Estimates for ideal, clean interfaces

Within ML-r2SCAN+rVV10, the Na2Te(111) [Fm-3m]/WSe2(0001) [P63/mmc] interface is found to have an ideal work of separation of 0.27 J/m^2.
P63/mcm Y5Si3(10-10) on Pnnm CaCl2(010) was studied in ML-r2SCAN+rVV10 (remark: this method failed a lab check: work of separation), where its ideal work of separation equals 0.88 J/m^2.
the PtAl(110) [P213]/NiAl(110) [Pm-3m] interface was studied in ML-r2SCAN+rVV10, where its ideal work of separation equals 3.42 J/m^2.
I4/mcm Hf2Ge(211) on P63/mmc MoTe2(0001) was studied in ML-r2SCAN+rVV10 (remark: this method failed a lab check: work of separation), where its ideal work of separation equals 0.84 J/m^2.